Estimates, from a fitted model

For each compound: ML-estimated volume per atom [Å³]; ML-estimated ΔH_f [eV per atom]; ML-estimated Debye characteristic temperature [K]; ML-estimated incompressibility [GPa]; ML-estimated maximum zone-centre phonon frequency [meV]
osmium nitride (Os₂N) = 11.65 0.20 392 390 66.5
H₈C₅SCl₄O₂ = 13.37 -0.36 214 9 366
AlBrC₃ClH₅O₂ = 14.17 -0.74 223 10 421
intermetallic Zr₀.₁₈Ti₀.₈₂AlCu₂ = 13.99 -0.31 378 130 39.1
NaC₆F₅ = 12.81 -0.97 248 14 207
ClO₈Pr₃Sn₂ = 14.88 -2.93 384 130 91.2
intermetallic Li₂BiIr = 16.29 -0.38 212 90 48.8
thulium erbium antimonide (Tm₄.₉Er₀.₁Sb₃) = 26.6 -1.04 222 71 22.8